Estimates, from a fitted model

ML-estimated thermal conductivity κ [W m⁻¹ K⁻¹]
Ge0.7Si0.3S2 is 3.06
NaDyRu2O6 is 2.85
CaGeS3 is 1.69
Ag1 Al1 Hg1 Te3 is 0.53
KSe (dipotassium diselenide) is 1.10
Al3 Na7 Te8 is 0.86
Gd3 In1 O6 is 4.43
Ga1 Ho1 O3 is 6.7
Br5 I15 P4 is 0.78
Rh1 Sb1 Ti1 is 14.3
GeC (germanium carbide) is 536
Sr0.46Ca0.54F2 is 4.35
Ag9 Nb3 S12 Se4 Si2 is 0.365
Bi₁.₅₁Sb₀.₄₉Se₃ is 0.62
Ga₁.₀₆Sb₀.₉₄Te₀.₀₀₆ is 21.7
AgNiSb is 35.9
Ga2 O14 Ru3 Sr5 is 2.43
RbHoSiSe4 is 0.94
Er2 Se7 Si2 (#12) is 1.56
Sr4GdIn3O10 is 1.72
As1 Fe1 Ho1 is 2.78
Bi1 Cs1 F4 is 0.65
Cr4 Gd2 O9 (#2) is 4.29
CuSb₀.₃₃Bi₀.₆₇S₂ is 0.60